Surrogate-model predictions

Q: What does ML-r2SCAN+rVV10 with HSE06 band edges give for monolayer GeSe on Re(0001) (remark: this method failed a lab check)?
A: The φBn is 0.9 eV.

Task: estimate the ML-r2SCAN+rVV10 with HSE06 band edges result for the Bi₂Te₃ monolayer/Pb (100) interface (remark: this method failed a lab check).
Answer: φBn -0.7 eV

Q: What does ML-r2SCAN+rVV10 with HSE06 band edges give for the PtS₂ monolayer/Sb (0001) interface (remark: this method failed a lab check)?
A: The φBn is 0.4 eV.

Q: What does ML-r2SCAN+rVV10 with HSE06 band edges give for the ZrSe₂ monolayer/1T-TaSe₂ interface (remark: this method failed a lab check)?
A: The φBn is 0.3 eV.

Task: estimate the ML-r2SCAN+rVV10 with HSE06 band edges result for the MoSSe monolayer (Se side down)/Y (10-10) interface (remark: this method failed a lab check).
Answer: φBn 0.7 eV

Q: What does ML-r2SCAN+rVV10 with HSE06 band edges give for the Bi₂Te₃ monolayer/Zn (0001) interface (remark: this method failed a lab check)?
A: The φBn is -0.7 eV.

Q: What does ML-r2SCAN+rVV10 with HSE06 band edges give for the ZrNCl monolayer/Pb (100) interface (remark: this method failed a lab check)?
A: The φBn is 0.2 eV.

Task: estimate the ML-r2SCAN+rVV10 with HSE06 band edges result for the WS₂ monolayer/Os (10-10) interface (remark: this method failed a lab check).
Answer: φBn 0.9 eV

Q: What does ML-r2SCAN+rVV10 with HSE06 band edges give for monolayer SnS on Ru(0001) (remark: this method failed a lab check)?
A: The φBn is 0.8 eV.

Task: estimate the ML-r2SCAN+rVV10 with HSE06 band edges result for the WSi₂N₄ monolayer/Zn (0001) interface (remark: this method failed a lab check).
Answer: φBn 1.0 eV

Task: estimate the ML-r2SCAN+rVV10 with HSE06 band edges result for the MoSSe monolayer (S side down)/NbS₂ interface (remark: this method failed a lab check).
Answer: φBn 1.5 eV

Q: What does ML-r2SCAN+rVV10 with HSE06 band edges give for the Bi₂Te₃ monolayer/Pd (100) interface (remark: this method failed a lab check)?
A: The φBn is -0.4 eV.